All results below come from a machine-learned surrogate that estimates what the named method would give; none is a calculation or measurement. Some random noise has been added.

According to surrogate r2SCAN+rVV10, the impurity-modified work of separation for Mo(110)/β-gallia-type Ga2O3(100) with Mg at 10.0 atoms per nm² between film and substrate (remark: this method failed a lab check: a work of adhesion's change between two substrates) equals 2.0 J/m².
We consider the F-In pair (F_O–In_Zr) in monoclinic HfZrO₄ (Pc, an ordered alloy), for which the surrogate hybrid DFT (HSE06) pair binding energy (positive = bound) for neutral defects is 4.7 eV.
What does surrogate r2SCAN+rVV10 give for the interfacial work of separation (both surfaces relaxed, impurity retained by the one that binds it more strongly) of CuAu(101) in contact with C49-type TiSi2(010) across an interface containing H impurities at 8.8e14 cm⁻² (remark: this method has passed no lab check, and failed one on pairs that react)? 1.65 J/m².
Surrogate hybrid DFT (HSE06) puts the binding energy (positive if they attract) (between neutral defects) for the Au_Al–Bᵢ pair in alpha-Al₂O₃ at 7.6 eV.
For the interfacial work of separation for the RuAl(110)/YAlO3(100) junction incorporating 9.2 atoms of N per square nanometre (remark: this method failed a lab check: a work of adhesion's change between two substrates), the surrogate r2SCAN+rVV10 value is 1.3 J/m².
For a Fe substitutional on Si paired with the Hf vacancy (Fe_Si–V_Hf) in hafnon (HfSiO4), surrogate hybrid DFT (HSE06) gives the binding energy E_b (neutral pair from neutral constituents, energy cost of separating the pair) as 2.75 eV.
The cumulative binding energy that surrogate hybrid DFT (HSE06) assigns to the BiAlV complex in elemental silicon-I (remark: all defects neutral) is about 3.4 eV.
With surrogate DFT (r2SCAN), the relaxed adhesion energy (work per area to split the interface, minimized over which surface keeps the impurity) for a layer of Ni(111) on a substrate of Pt-ended PtCoO2(0001) with an amount of B equivalent to 2/3 ML sandwiched between them (remark: not checked against measurements) is 4.7 J/m².
Entry for interstitial Mn next to interstitial Ni in hexagonal La2O3 (P-3m1): surrogate hybrid DFT (HSE06) pair binding energy (neutral defects, energy cost of separating the pair) = 1.12 eV.
The entry for a defect pair in single-layer MoTe2 with an extra Pt atom on the monolayer next to the Co_Te substitutional defect records the surrogate hybrid DFT (HSE06) association energy (energy released on pairing, with all species neutral) as 2.8 eV.
Surrogate DFT (r2SCAN) predicts the relaxed work of separation (cost per unit area of detaching the film, with the impurity on the more favourable face) for the interface between Na(110) and Ti-ended Ti5Si3(10-11) containing 4.9 F atoms per square nanometre (remark: not checked against measurements) to be about 1.0 J/m².
For the segregation energy (negative when the best interface site is more stable than a site inside the semiconductor) for a single Ti interstitial where Ir2Si meets Si(111) (remark: an idealized interface), the surrogate DFT (r2SCAN) value is -2.6 eV.
When a single Hf interstitial at the SiGe(110) face beneath a layer of Ni (fcc) (remark: an idealized interface) is treated with surrogate DFT (r2SCAN), the bulk-to-interface segregation energy is -3.3 eV.
Result for the Hf_i-Sr_Ge associate in zinc-blende SiGe (an ordered alloy), surrogate hybrid DFT (HSE06) level, complex binding energy for neutral pair from neutral constituents (positive = bound): 2.7 eV.
We consider the Si_Ge substitutional defect located at the Ge(100)/a-Al0.8Y0.2O1.5 boundary (remark: an idealized interface; a learned potential made the glass), for which the surrogate DFT (r2SCAN) energy of segregation (dopant at the optimal interface site minus dopant in the semiconductor) is -1.5 eV.
